Surrogate-model predictions

Compound & Symmetry & Case & Functional & Remark & Result \\
\hline
wurtzite AlN & P6_3mc & pair made of C incorporated on the Al sublattice and S incorporated on the N sublattice & ML-HSE06 & - & E_bind (energy cost of separating the pair) for neutral defects 3.6 eV \\
2H-WS2 & P6_3/mmc & pair made of Ca incorporated on the W sublattice and Cl incorporated on the S sublattice & ML-HSE06 & - & E_bind (energy cost of separating the pair) for neutral defects 2.25 eV \\
β-Ga2O3 & C2/m & Mg on Ga's site next to Mo on Ga's site & ML-estimated HSE06 & - & E_bind (energy cost of separating the pair) for Mg_Ga⁻¹ + Mo_Ga⁺¹ → (Mg_Ga–Mo_Ga)⁰ 0.48 eV \\
corundum (Al2O3) & - & pair made of Ti incorporated on the Al sublattice and Co in an interstitial position & ML-HSE06 & - & E_bind (energy cost of separating the pair) for Ti_Al⁺¹ + Co_i⁺² → (Ti_Al–Co_i)⁺³ -0.9 eV \\
hexagonal La2O3 & P-3m1 & Hf on La's site next to interstitial Cu & surrogate HSE06 & - & E_bind (energy cost of separating the pair) for neutral defects 1.3 eV \\
baddeleyite-type HfO2 & - & pair made of Nb incorporated on the Hf sublattice and Ta incorporated on the Hf sublattice & estimated HSE06 & shallow levels aren't counted & (+1/0) thermodynamic transition level above the valence band edge 4.25 eV \\
alpha-quartz SiO2 & P3_221 & pair made of H in an interstitial position and K in an interstitial position & estimated HSE06 & - & E_bind (energy cost of separating the pair) for H_i⁻¹ + K_i⁻¹ → (H_i–K_i)⁻² -0.38 eV \\
wurtzite GaN & - & pair made of C incorporated on the N sublattice and F in an interstitial position & ML-estimated HSE06 & - & E_bind (energy cost of separating the pair) for C_N⁻¹ + F_i⁻¹ → (C_N–F_i)⁻² -0.46 eV \\
argutite (GeO2) & - & pair made of C in an interstitial position and Cu in an interstitial position & surrogate HSE06 & shallow levels aren't counted & (+2/+1) thermodynamic transition level above the valence band edge 2.22 eV \\
B1 MgO & - & pair made of C incorporated on the Mg sublattice and Li in an interstitial position & surrogate HSE06 & - & E_bind (energy cost of separating the pair) for C_Mg⁻¹ + Li_i⁺¹ → (C_Mg–Li_i)⁰ 1.47 eV \\
bixbyite In2O3 & Ia-3 & pair made of I incorporated on the O sublattice and Mg incorporated on the In sublattice & ML-estimated HSE06 & - & E_bind (energy cost of separating the pair) for EF = Ev + Eg/2 1.02 eV \\
diamond cubic Si & - & pair made of an Al substitutional and vanadium in an interstitial position & ML-HSE06 & - & E_bind (energy cost of separating the pair) for Al_Si⁻¹ + vanadium_i⁺¹ → (Al_Si–vanadium_i)⁰ 0.71 eV \\
zinc-blende GaAs & F-43m & pair made of Cd incorporated on the Ga sublattice and Y incorporated on the Ga sublattice & ML-predicted HSE06 & - & E_bind (energy cost of separating the pair) for n-type limit, EF = Ec -0.01 eV \\
wurtzite ZnO & - & pair made of Li incorporated on the Zn sublattice and Mn in an interstitial position & ML-HSE06 & - & E_bind (energy cost of separating the pair) for Li_Zn⁻¹ + Mn_i⁺³ → (Li_Zn–Mn_i)⁺² 2.5 eV \\
hafnon (HfSiO4) & - & pair made of W incorporated on the Hf sublattice and Co in an interstitial position & surrogate HSE06 & - & E_bind (energy cost of separating the pair) for EF = Ev + Eg/2 0.7 eV \\
2H-WSe2 & - & pair made of In incorporated on the W sublattice and Na in an interstitial position & estimated HSE06 & shallow levels aren't counted & (0/-1) thermodynamic transition level below the conduction band edge 1.19 eV \\
zinc-blende ZnSe & F-43m & Ag on Zn's site next to a vacancy of Zn & ML-estimated HSE06 & - & E_bind (energy cost of separating the pair) for neutral defects 0.59 eV \\
ZnTe & F-43m & Hf migration by the interstitial mechanism, zinc-blende, charge +2 & estimated r2SCAN & - & migration barrier 1.52 eV \\
ordered Hf0.5Zr0.5O2 & Pc & pair made of B incorporated on the Zr sublattice and Zn incorporated on the Zr sublattice, long-range-ordered alloy & estimated HSE06 & - & E_bind (energy cost of separating the pair) for neutral defects 1.27 eV \\
rutile SnO2 & P4_2/mnm & pair made of Ca incorporated on the Sn sublattice and N incorporated on the O sublattice & ML-HSE06 & shallow levels aren't counted & (+4/+3) thermodynamic transition level above the valence band edge 0.6 eV \\
monoclinic ZrO2 & P21/c & Mg on Zr's site next to W on Zr's site & ML-predicted HSE06 & shallow levels aren't counted & (-1/-2) thermodynamic transition level above the valence band edge 3.98 eV \\
4H-SiC & - & pair made of N in an interstitial position and Na in an interstitial position & estimated HSE06 & - & E_bind (energy cost of separating the pair) for N_i⁺¹ + Na_i⁺¹ → (N_i–Na_i)⁺² 0.07 eV \\
AlAs & F-43m & W migration by the interstitial mechanism, zinc-blende, charge 0 & ML-r2SCAN & - & migration barrier 1.51 eV \\
zinc-blende ZnS & F-43m & Pd diffusing interstitially, doubly positive & surrogate r2SCAN & - & migration barrier 0.77 eV \\